These calculated values have been blurred a little, so none is exact

- HfSiO4 [I41/amd], diffusing C interstitials [+4], zircon-type: approximate r2SCAN activation energy for migration (along [0 0 1]) 2.51 eV
- AlAs [F-43m], He in interstitial configuration in the 0 charge state, zinc-blende: approximate r2SCAN energy barrier for diffusion (excluding formation) (in all three dimensions) 0.38 eV
- ZnTe [F-43m], +2 state of Hf interstitial, zinc-blende: approximate r2SCAN diffusion barrier (in all three dimensions) 0.96 eV
- Al2O3 [R-3c], mobile interstitial Sn in charge state +4, corundum: approximate HSE06 (remark: 1 of the search's elastic bands or relaxations gave no result, which could hide a lower path; In r2SCAN a form with the displaced host atom further from the guest, or the host further rearranged, lies up to 0.4 eV below the lowest compact form) migration enthalpy (in all three dimensions) 3.81 eV
- wurtzite ZnO, 0 state of Si on the Zn site paired with a Zn vacancy: approximate r2SCAN migration barrier (within the (0 0 1) plane) 2.88 eV
- BN, mobile interstitial Br, q = +1, zinc-blende: approximate HSE06 migration barrier (in all three dimensions) 5.78 eV
- rhombohedral YOF, K_int with charge +1: approximate r2SCAN migration barrier (within the (0 0 1) plane) 2.61 eV
- litharge-type SnO, +1 state of F on the O site paired with a O vacancy: approximate r2SCAN migration energy (within the (0 0 1) plane) 1.48 eV
- InP, mobile interstitial S in the 0 charge state, zinc-blende: approximate r2SCAN migration barrier (in all three dimensions) 0.37 eV
- CdTe [F-43m], interstitial Be diffusion, zinc-blende, charge +2: approximate HSE06 long-range migration barrier (in all three dimensions) 0.85 eV
- GaP, Cl interstitial with charge -1, zinc-blende: approximate HSE06 migration barrier (in all three dimensions) 0.38 eV
- rutile TiO2, Ta_int with charge +5: approximate HSE06 (remark: r2SCAN's barrier changed by -0.34 eV from the smaller supercell to the larger, so it may not be converged in the cell's size; In r2SCAN another form that isn't compact lies up to 0.2 eV below the one that the barrier counts from) rate-limiting migration barrier (within the (0 0 1) plane) 1.54 eV
- GaAs [F-43m], Be migration by the interstitial mechanism, zinc-blende, charge +2: approximate r2SCAN long-range migration barrier (in all three dimensions) 0.96 eV
- quartz-type GeO2, Ti_int(+2): approximate r2SCAN (remark: At the highest saddle the closed shell isn't the lowest electronic state) migration energy (in all three dimensions) 2.04 eV
- tetragonal SrTiO3, interstitial Au atoms, q = +1: approximate r2SCAN migration barrier (in all three dimensions) 1.27 eV
- InGaAs2 [P-4m2], Al migration by the interstitial mechanism, ordered zinc-blende, charge +3: approximate r2SCAN migration barrier (within the (0 0 1) plane) 1.38 eV
- W, interstitial N atoms, bcc: approximate r2SCAN migration barrier (in all three dimensions) 0.41 eV
- Au [Fm-3m], Pd hopping via vacancies, fcc, on Au's site, paired with a vacancy of Au: approximate r2SCAN diffusion barrier (in all three dimensions) 1.08 eV
- fluorite-type NiSi2, In_Ni-V_Ni pair: approximate r2SCAN (remark: In r2SCAN the search met a form with two or more host atoms on other elements' sites, 3.3 eV under the path's top) migration barrier (in all three dimensions) 3.7 eV
- fluorite CaF2, O(i), q = 0: approximate r2SCAN migration enthalpy (in all three dimensions) 0.1 eV
- Si [Fd-3m], B migration by the interstitial mechanism, diamond-cubic, charge -1: approximate HSE06 migration barrier (in all three dimensions) 1.03 eV
- bixbyite Sc2O3, Ni interstitial carrying total charge 0: approximate r2SCAN migration barrier (in all three dimensions) 0.91 eV
- Cu2O, F atom at an interstitial site [-1], cuprite: approximate r2SCAN (remark: The lowest form's or the saddle's largest moves, in the smaller cell and then in HSE06, add up to over 0.8 Å, so HSE06's value is less sure) migration energy (in all three dimensions) 0.1 eV
- ZnSe [F-43m], Cl hopping via vacancies, zinc-blende, on Se's site, paired with a vacancy of Se, charge +3: approximate HSE06 (remark: The guest and the vacancy have formal charges of one sign, so they may repel, and be kept together only by the definition) migration enthalpy (in all three dimensions) 1.26 eV
- GaSb, Zr atom at an interstitial site with charge +2, zinc-blende, unpaired electrons: 2: approximate r2SCAN (remark: If the spin changes on the way, to 0 unpaired electrons, the barrier in r2SCAN could be as low as 1.59 eV) activation energy for migration (in all three dimensions) 1.26 eV
- ZrO2, Fe interstitial [0], monoclinic, unpaired electrons: 2: approximate r2SCAN energy barrier for diffusion (excluding formation) (within the (1 0 0) plane) 2.53 eV
- ZnS, Br_int(+1), zinc-blende: approximate r2SCAN diffusion barrier (in all three dimensions) 0.7 eV
- monoclinic HfO2, interstitial N in charge state -3: approximate HSE06 (remark: The r2SCAN search in 96 sites also met a path whose top is at only about 1.3 eV) migration barrier (within the (1 0 0) plane) 2.48 eV
- Y2O3 [Ia-3], migration of interstitial cobalt, bixbyite, charge +1, unpaired electrons: 2: approximate HSE06 long-range migration barrier (in all three dimensions) 1.43 eV
- TiC, Ru substituting Ti and migrating via a Ti vacancy, rock-salt: approximate r2SCAN (remark: The search reached its limit of time before it had tried every likely hop, so a lower path is likelier than usual; The C atoms round a vacancy of Ti can bond to each other in many ways, of which a search meets only some) hopping barrier for long-range diffusion (in all three dimensions) 5.23 eV
- BAs [F-43m], interstitial C diffusion, zinc-blende, charge 0, unpaired electrons: 2: approximate r2SCAN (remark: If the spin changes on the way, to 0 unpaired electrons, the barrier in r2SCAN could be as low as 0.84 eV; If the spin changes on the way, to 0 unpaired electrons, the barrier in HSE06 could be as low as 0.78 eV) activation energy for migration (in all three dimensions) 0.87 eV
- In2O3, +3 state of vacancy-mediated Cl_O (V_O partner), bixbyite: approximate HSE06 migration enthalpy (in all three dimensions) 2.2 eV